Estimates, from a fitted model

For each compound: ML-estimated a lattice parameter [Å]; ML-estimated Debye temperature Θ_D [K]; ML-estimated α_L [10⁻⁶/K]; ML-estimated atomic volume Ω [Å³/atom]; ML-estimated formation enthalpy [eV/atom]
Zn₅Hf₃O (P6₃/mcm, no. 193): 8.50 290 12.3 15.4 -0.79
Zr0.99O0.01As1.59Te0.39 (P4/nmm): 4.184 340 10.9 20 -0.98
Fe₀.₀₆Cr₂.₉₄O₄ (Fd3̄m, no. 227): 7.91 610 6.5 10.1 -2.33
GdNaSe₂ (I4₁/amd, no. 141): 4.419 230 17.5 26 -1.90
NdMn₁.₅Co₀.₅Si₂ (I4/mmm, no. 139): 4.047 420 12.2 16.5 -0.64
CaBaSi₄O₁₀ (P4/ncc, no. 130): 8.62 490 8.4 13.9 -3.30
Eu₀.₉₅Ba₀.₀₅Zn₂Sb₂ (P3̄m1, no. 164): 4.520 200 15.4 27 -0.60
Nb0.73Mo0.27B2 (P6/mmm): 3.155 830 7.1 8.8 -0.65
CeNiH₆ (R3̄m, no. 166): 4.525 430 17.5 8.4 -0.34
KGaTe₄ (P4/nbm, no. 125): 8.51 160 25.8 35 -0.54
RbPd5 (P6/mmm): 5.381 260 13.8 18.5 -0.03
Pt3F (P63/mmc): 4.265 220 10.3 14.1 -0.35
YGa₂Fe₃ (P6/mmm, no. 191): 5.727 380 12.8 15.5 -0.35
Zn4Pd3Ge3SeO12 (P-43n): 8.14 350 4.7 14.0 -1.53
Fe₄.₅₂Ni₄.₄₈S₈ (Fm3̄m, no. 225): 7.05 360 14.1 15.2 -0.54
Zr₄Ni₂S (Fd3̄m, no. 227): 12.12 270 10.3 17.5 -0.81
TiOSe (R3m): 3.646 300 14.3 17.0 -2.16
KLiMgSe₂ (I4/mmm, no. 139): 4.423 260 24.1 25 -1.48
ScCr₂ (Fd3̄m, no. 227): 6.74 420 8.7 15.5 0.01
LuGe₀.₄Si₁.₆Os₂ (I4/mmm, no. 139): 4.406 290 8.1 16.3 -0.63
SRu3Si2 (P6/mmm): 5.376 430 9.0 13.8 -0.53
PrCoRu₂ (P4₁, no. 76): 5.629 220 10.4 16.9 -0.10
Pt₀.₅Cu₀.₆₁Mn₀.₉As₀.₉₉ (P4/nmm, no. 129): 4.233 230 14.3 15.6 -0.34
Co₂SiB₂Ir (I4/mmm, no. 139): 4.902 470 9.2 9.7 -0.38
CaFeBO3F2 (P-62c): 6.46 480 10.3 11.4 -2.87
TiCuGeAs (P4/nmm, no. 129): 3.620 400 12.6 15.4 -0.52
Ca₃Ni₀.₄₈Co₁.₅₂O₆ (R3̄c, no. 167): 8.83 430 12.3 11.8 -2.41
Mo₀.₂₄Ta₀.₇₆Se₂ (R3m, no. 160): 3.424 210 10.9 21 -0.85
V₀.₀₇NbS₁.₉₉Se₀.₀₁ (R3m, no. 160): 3.784 310 11.0 19.2 -1.20
Rb4Ag6S5 (P-62c): 9.41 170 25.2 27 -0.66
Zn6Bi5 (R-3c): 8.72 160 13.2 27 -0.01
ScGaNiO₄ (R3̄m, no. 166): 3.967 550 8.4 10.9 -2.57